Surrogate-model predictions

At the ML-estimated HSE06 level, the Se-on-O substitution and an interstitial C atom side by side in α-quartz SiO2 shows an energy lowering upon pairing, Se_O(0) + C_i(0) → Se_O–C_i(0) of 1.06 eV.
At the ML-predicted HSE06 level, Be on Hf's site next to W on Hf's site in baddeleyite-type HfO2 shows a reaction energy gain for Be_Hf(-2) + W_Hf(-1) → Be_Hf–W_Hf(-3) of -0.21 eV.
At the estimated HSE06 level, the nearest-neighbour pair of the Fe_i defect and substitutional Si on the C site in diamond (C) shows a stabilization energy of the pair in Si_C(0) + Fe_i(+2) → Si_C–Fe_i(+2) of 0.48 eV.
According to ML-estimated HSE06, the 1NN complex of F occupying one Si site with the Sc_Si substitutional defect in 4H-SiC (space group P63mc) has a fixed-charge binding energy (q = +1) of 1.69 eV.
According to estimated HSE06, a complex of one S atom in place of a host As atom and substitutional Na on the Ga site at nearest-neighbour separation in zinc-blende GaAs has an energy gain upon Na_Ga(-1) + S_As(+1) → Na_Ga–S_As(0) of 1.05 eV.
At the ML-HSE06 level, Ga on Mo's site next to W on Mo's site in bulk 2H-MoS2 shows a binding energy evaluated at mid-gap of -0.1 eV.
According to ML-predicted HSE06, substitutional Y on the Ga site as a nearest neighbour of an extra K atom between lattice sites in wurtzite GaN has a binding energy for E_F pinned at the conduction band's bottom of 0.11 eV.
At the ML-HSE06 level, the F_O-Li_In pair in bixbyite In2O3 shows a reaction energy gain for F_O(+1) + Li_In(+1) → F_O–Li_In(+2) of 0.33 eV.
According to ML-predicted HSE06, the Al_Zr-O_i pair in monoclinic ZrO2 has a binding energy (attraction positive) for Al_Zr(-1) + O_i(+1) → Al_Zr–O_i(0) of 1.13 eV.
At the ML-estimated HSE06 level, W on Ga's site next to a vacancy of Ga in β-Ga2O3 shows a binding energy (positive if they attract) (W_Ga(+2) + v_Ga(-1) → W_Ga–v_Ga(+1)) of 2.59 eV.
At the ML-HSE06 level, P on the Si sublattice next to Ge at a site normally held by Si in beta-Si3N4 (space group P63/m) shows a binding energy when E_F lies at the valence band's top of 0.05 eV.
At the estimated HSE06 level, N on O's site next to Sc on Zr's site in zircon-type ZrSiO4 shows a binding energy associated with N_O(+4) + Sc_Zr(-1) → N_O–Sc_Zr(+3) of 1.82 eV.
According to ML-HSE06, the Ga_Ge-Ti_Ge complex in quartz-type GeO2 has a binding energy (positive if they attract) (Ga_Ge(0) + Ti_Ge(0) → Ga_Ge–Ti_Ge(0)) of 0.31 eV.
According to ML-estimated HSE06, Ca replacing a B atom next to N on the B site in BN (space group F-43m) has a binding energy (positive if they attract) (Fermi level at the valence band's top) of 1.45 eV.
At the ML-predicted HSE06 level, Lu on Zr's site next to Si on Zr's site in Hf0.5Zr0.5O2 in hafnia's polar orthorhombic form, with Hf and Zr in alternate (001) planes shows a binding energy (positive if they attract) (Lu_Zr(0) + Si_Zr(+1) → Lu_Zr–Si_Zr(+1)) of 0.38 eV.
According to estimated HSE06, the Bi_Ge-N_Ge complex in diamond-cubic Ge has a fixed-charge binding energy for Bi_Ge(+1) + N_Ge(-1) → Bi_Ge–N_Ge(0) of 1.32 eV.
According to surrogate HSE06, the nearest-neighbour configuration of one H atom in an interstitial position and the Sc-on-Zn substitution in InGaZnO4 (space group P2/m) (an ordered alloy) has a binding energy (positive if they attract) (between neutral defects) of -0.22 eV.
At the ML-predicted HSE06 level, a complex of Be at an Al site and a Sc_Al substitution in wurtzite AlN shows a binding energy (attraction positive) for Be_Al(-1) + Sc_Al(0) → Be_Al–Sc_Al(-1) of 0.1 eV.
At the ML-HSE06 level, a vacant In site beside Hf replacing a Ga atom in CuAu-I ordered InGaAs2 (an ordered alloy) shows a binding energy associated with Hf_Ga(+1) + v_In(-1) → Hf_Ga–v_In(0) of 0.52 eV.
According to estimated HSE06, O on Al's site next to interstitial Fe in α-Al2O3 has a binding energy associated with O_Al(+2) + Fe_i(+3) → O_Al–Fe_i(+5) of -0.9 eV.
According to surrogate HSE06, magnesium replacing a tin atom next to a titanium atom occupying a tin site in rutile SnO2 (space group P42/mnm) has a binding energy (Fermi level at the valence band's top) of 0.48 eV.
At the ML-predicted DFT-HSE06 level, the vanadium interstitial next to the cobalt interstitial in Si shows an E$_{b}$ for neutral pair from neutral constituents (> 0 is attractive) of 0.93 eV.
At the ML-estimated HSE06 level, a single Cu interstitial as a nearest neighbour of Sn at a site normally held by Ti in anatase TiO2 shows a binding energy associated with Sn_Ti(0) + Cu_i(+3) → Sn_Ti–Cu_i(+3) of 0.01 eV.
At the surrogate HSE06 level, a nearest-neighbor pair of Cl on the O site and Al at a La site in hexagonal La2O3 shows an energy lowering upon pairing, Al_La(-1) + Cl_O(+1) → Al_La–Cl_O(0) of 0.93 eV.